## bilayer SiTe2
ML-r2SCAN+rVV10 results
remark: this method failed a lab check
ideal work of separation: 0.296 J m⁻²

## CoMnSe4 homobilayer
ML-r2SCAN+rVV10 results
remark: this method failed a lab check
ideal work of separation: 0.444 J m⁻²

## two-layer 1T-SbS2
ML-r2SCAN+rVV10 results
remark: this method failed a lab check
ideal work of separation: 0.318 J m⁻²

## HfNbS4 homobilayer
ML-r2SCAN+rVV10 results
remark: this method failed a lab check
ideal work of separation: 0.325 J m⁻²

## bilayer VCl3
ML-r2SCAN+rVV10 results
remark: this method failed a lab check
ideal work of separation: 0.199 J m⁻²

## bilayer Th3Te2
ML-r2SCAN+rVV10 results
remark: this method failed a lab check
ideal work of separation: 0.413 J m⁻²

## TcO3F homobilayer
ML-r2SCAN+rVV10 results
remark: this method failed a lab check
ideal work of separation: 0.277 J m⁻²

## Ni(OH)2 homobilayer
ML-r2SCAN+rVV10 results
remark: this method failed a lab check
ideal work of separation: 0.643 J m⁻²

## Cu2WSe4 homobilayer
ML-r2SCAN+rVV10 results
remark: this method failed a lab check
ideal work of separation: 0.308 J m⁻²

## Nb3Cl8 homobilayer
ML-r2SCAN+rVV10 results
remark: this method failed a lab check
ideal work of separation: 0.232 J m⁻²

## CaHCl homobilayer
ML-r2SCAN+rVV10 results
remark: this method failed a lab check
ideal work of separation: 0.363 J m⁻²

## bilayer LiVH2O2
ML-r2SCAN+rVV10 results
remark: this method failed a lab check
ideal work of separation: 0.572 J m⁻²

## TiPSe3 homobilayer
ML-r2SCAN+rVV10 results
remark: this method failed a lab check
ideal work of separation: 0.275 J m⁻²

## PbTa2Te4 homobilayer
ML-r2SCAN+rVV10 results
remark: this method failed a lab check
ideal work of separation: 0.372 J m⁻²

## bilayer TaFeTe4
ML-r2SCAN+rVV10 results
remark: this method failed a lab check
ideal work of separation: 0.360 J m⁻²

## PdSb2Te4 homobilayer
ML-r2SCAN+rVV10 results
remark: this method failed a lab check
ideal work of separation: 0.408 J m⁻²

## LiI(H2O)2 homobilayer
ML-r2SCAN+rVV10 results
remark: this method failed a lab check
ideal work of separation: 0.346 J m⁻²

## VHf4Cl homobilayer
ML-r2SCAN+rVV10 results
remark: this method failed a lab check
ideal work of separation: 0.403 J m⁻²

## MnSe homobilayer
ML-r2SCAN+rVV10 results
remark: this method failed a lab check
ideal work of separation: 0.350 J m⁻²

## bilayer ScB2N2Cl10
ML-r2SCAN+rVV10 results
remark: this method failed a lab check
ideal work of separation: 0.197 J m⁻²

## IrPtTe4 homobilayer
ML-r2SCAN+rVV10 results
remark: this method failed a lab check
ideal work of separation: 0.694 J m⁻²

## InPS4 homobilayer
ML-r2SCAN+rVV10 results
remark: this method failed a lab check
ideal work of separation: 0.237 J m⁻²

## GeIn2 homobilayer
ML-r2SCAN+rVV10 results
remark: this method failed a lab check
ideal work of separation: 0.373 J m⁻²

## bilayer CoI2
ML-r2SCAN+rVV10 results
remark: this method failed a lab check
ideal work of separation: 0.217 J m⁻²